Surrogate-model predictions

compound; theory; remark; result
Pm-3m Ba3SnO(110) on P-6m2 MoP(0001); ML-r2SCAN+rVV10; -; separation work 1.6 J/m^2
Cd(0001) on a C-terminated Ti3AlC(001) substrate; ML-r2SCAN+rVV10; this method has passed no lab check, and failed one on pairs that react; ideal work of separation (W_sep) 1.7 J/m^2
MnPd(001) deposited on Hf3Ge2(100); ML-r2SCAN+rVV10; -; separation work 3.6 J/m^2
PrMg2(110) deposited on TaSb2(001); ML-r2SCAN+rVV10; -; separation work 2.58 J/m^2
CsAu(110) deposited on HfSiO4(100); ML-r2SCAN+rVV10; -; separation work 0.71 J/m^2
KNdTe2(10-14) deposited on RbCl(110); ML-r2SCAN+rVV10; -; separation work 0.42 J/m^2
NbTe2(20-1) deposited on LaCu2(0001); ML-r2SCAN+rVV10; -; separation work 1.67 J/m^2
Cr3C(011) deposited on Rh(110); ML-r2SCAN+rVV10; -; separation work 5.45 J/m^2
P4/mmm CoPt(100) on I4/mcm Co2B(211); ML-r2SCAN+rVV10; -; separation work 4.27 J/m^2
PtSn(10-11) deposited on Gd3BiO3(001); ML-r2SCAN+rVV10; this method failed a lab check: work of separation; separation work 1.85 J/m^2
P63/mcm Zr5Al3C(10-10) on P63/mmc MoSe2(0001); ML-r2SCAN+rVV10; this method failed a lab check: work of separation; separation work 0.92 J/m^2
AgI(110) deposited on HgCdO2(100); ML-r2SCAN+rVV10; -; separation work 0.55 J/m^2
LaSe(100) deposited on CoGe(100); ML-r2SCAN+rVV10; -; separation work 1.93 J/m^2
Fm-3m Cu(111) on P213 FeSi(110); ML-r2SCAN+rVV10; this method failed a lab check: work of separation; separation work 3.26 J/m^2
Ni(111) on RhSi(110) (FeSi structure); ML-r2SCAN+rVV10; this method has passed no lab check, and failed one on pairs that react; ideal work of separation (W_sep) 3.68 J/m^2
Pd(100) deposited on CrO2(101); ML-r2SCAN+rVV10; -; separation work 2.15 J/m^2
P63/mmc Dy(10-10) on R-3 CaSnO3(01-12); ML-r2SCAN+rVV10; this method failed a lab check: work of separation; separation work 2.91 J/m^2
ThSe(100) deposited on LaSeF(10-14); ML-r2SCAN+rVV10; this method failed a lab check: work of separation; separation work 1.03 J/m^2
LaMg2(111) deposited on LaRu2(111); ML-r2SCAN+rVV10; -; separation work 2.38 J/m^2
I4/mmm La2BiO2(103) on P4/mmm MnPt(101); ML-r2SCAN+rVV10; -; separation work 1.59 J/m^2
Pt2Si(112) deposited on SrS(100); ML-r2SCAN+rVV10; this method failed a lab check: work of separation; separation work 1 J/m^2
La(111) on Ti-ended Ti2SC(0001) (211 MAX structure); ML-r2SCAN+rVV10; this method has passed no lab check, and failed one on pairs that react; ideal work of separation (W_sep) 2.63 J/m^2
CsS(010) deposited on RbLaSe2(0001); ML-r2SCAN+rVV10; -; separation work 0.17 J/m^2
Bi2Se3O10(100) deposited on ZnAs2(100); ML-r2SCAN+rVV10; -; separation work 0.55 J/m^2
YGa2(0001) deposited on MgI2(0001); ML-r2SCAN+rVV10; this method failed a lab check: work of separation; separation work 0.5 J/m^2
Fd-3m YNi2(111) on Fm-3m Pb(110); ML-r2SCAN+rVV10; -; separation work 2.28 J/m^2
Fm-3m Au(111) on P63/mmc Ta3AlC2(0001); ML-r2SCAN+rVV10; -; separation work 3.94 J/m^2
Pd2Si(0001) deposited on Sr(0001); ML-r2SCAN+rVV10; -; separation work 2.11 J/m^2
Li(110) deposited on AgAlO2(10-10); ML-r2SCAN+rVV10; this method failed a lab check: work of separation; separation work 1.87 J/m^2
RhSi(111) deposited on V3Ge(100); ML-r2SCAN+rVV10; -; separation work 4.39 J/m^2
BaMg2As2(0001) deposited on LiBr(110); ML-r2SCAN+rVV10; -; separation work 0.42 J/m^2
ScSe(100) deposited on LaYO3(100); ML-r2SCAN+rVV10; this method failed a lab check: work of separation; separation work 1.15 J/m^2